formula, space group, theory, remark, result
Tm4Ni7Ge6, Im-3m, ML-r2SCAN, 4f moments left out, spin polarization P of the electric current 15 %
La2Ni5Pt5, Pmmm, ML-r2SCAN, -, plasma frequency along the direction where it is lowest 3.34 eV
TlTaOCl4, C2, ML-r2SCAN+rVV10 and r2SCAN, -, Froehlich coupling parameter of the electron polaron 4.5
Sc27Ta6Ge38, Pmmn, ML-r2SCAN, -, transverse sound velocity 3.26 km/s
La2MoIr4P3, P-4m2, ML-r2SCAN, -, plasma frequency along the direction where it is lowest 1.50 eV
Cu23CrO24, P-1, ML-r2SCAN+U, -, magnon band width 107 meV
Ge12H16N2O5, P-1, ML-r2SCAN+rVV10, -, electron effective mass for density of states calculations 2.8 m0
AsSeF, P2_1/m, ML-r2SCAN+rVV10, -, elastic constant C12 12 GPa